Estimates for ideal, clean interfaces

{"compound": "Fm-3m Rh(110) on P42/mnm TiO2(110)", "method": "estimated r2SCAN+rVV10", "remark": "this method failed a lab check: work of separation", "interfacial work of separation [J/m2]": 1.32}
{"compound": "R-3m Bi(0001) on I4/mmm Y2BiO2(101)", "method": "estimated r2SCAN+rVV10", "interfacial work of separation [J/m2]": 0.58}
{"compound": "orthorhombic NiSi(001)/fcc Pt(100) interface", "method": "estimated r2SCAN+rVV10", "interfacial work of separation [J/m2]": 4.86}
{"compound": "tetragonal CoSn2(110)/fcc Pb(111) interface", "method": "estimated r2SCAN+rVV10", "interfacial work of separation [J/m2]": 1.42}
{"compound": "Pnma NaMgF3(010) on Cmc21 Bi2GeO5(110)", "method": "estimated r2SCAN+rVV10", "interfacial work of separation [J/m2]": 0.86}
{"compound": "rock-salt TbAs(100)/cubic TbHg(100) interface", "method": "estimated r2SCAN+rVV10", "interfacial work of separation [J/m2]": 1.97}
{"compound": "cubic Laves phase HfMo2(100)/hexagonal ZnO(10-10) interface", "method": "estimated r2SCAN+rVV10", "remark": "this method failed a lab check: work of separation", "interfacial work of separation [J/m2]": 2.94}
{"compound": "δ-Ni2Si(100)/cubic AlP(110) interface", "method": "estimated r2SCAN+rVV10", "remark": "this method failed a lab check: work of separation", "interfacial work of separation [J/m2]": 2.24}